Rough figures, taken from calculations and perturbed at random.

Note that the approximate DFT-HSE06 interface segregation energy E_seg with respect to bulk Ge for Br as an interstitial at the interface of Si0.5Ge0.5 on Ge(001) (1.55×10¹⁴ per cm²) (remark: the alloy is an ordered stand-in) is about -0.11 eV.
Method: approximate DFT-HSE06; property: pairing energy for neutral defects (isolated defects minus complex); structure: a defect pair of an oxygen vacancy and substitutional nitrogen on the oxygen site in hafnon (HfSiO4); value: about 1.21 eV.
Entry for S in place of Ge at the interface of GaAs on Ge(001) (1.55×10¹⁴ per cm²): approximate DFT-r2SCAN ΔE (substituting for Ge in Ge atomic layer 7, with respect to the main interfacial site) = about 0.6 eV.
When monolayer W0.25Mo0.75S2 stacked on monolayer MoTe2 is treated with approximate r²SCAN+rVV10 with HSE06 band edges, the Ec(Mo0.75W0.25S2) - Ec(MoTe2) is -0.05 eV.
According to approximate r²SCAN with HSE06 band edges, the EF − Ev at the interface for the crystalline NbWC2–a-ZrO2 interface, with 7 O/nm² at the interface (remark: a learned potential made the glass; doubtful) equals about 3.4 eV.
Evaluating the ΔE_seg (bulk reference) for P for Si in plane 4 (site 1, with 4 Si as neighbours) at a contact of amorphous Co0.50Si0.50 on Si, sample 1 with approximate HSE06+SOC gives -0.7 eV.
Estimated interfacial segregation energy relative to bulk Si0.75Ge0.25 for Si0.75Ge0.25 on (001) Si with B substitution for either Ge or Si at the interface (impurity sheet density 0.84×10¹⁴ cm⁻²) (remark: the alloy is an ordered stand-in) (approximate DFT-r2SCAN): 0.03 eV.
Approximate DFT-HSE06 | a defect pair of substitutional yttrium on the germanium site and substitutional aluminum on the germanium site in quartz-type GeO2 (remark: Al_Ge–Y_Ge can rearrange into a lower defect; Y_Ge can rearrange into a lower defect) | pairing energy for neutral defects (isolated defects minus complex) | about 2.2 eV
Property: trap level Et − Ev (1+/0); system: a defect pair of substitutional zinc on the aluminum site and substitutional lanthanum on the aluminum site in alpha-Al2O3; approximate PBE0 value: 1.6 eV.
We consider vacancy-assisted diffusion of substitutional vanadium on nickel sites in fcc Ni, for which the approximate DFT-r2SCAN solute-vacancy binding energy (positive when binding is favorable) is 0.0 eV.
